Surrogate-model predictions (not calculations).

When tetragonal YAl2Cu6Ni3 (P4/mmm, #123) is calculated with ML-r2SCAN, the predicted energy band gap is 0.00 eV.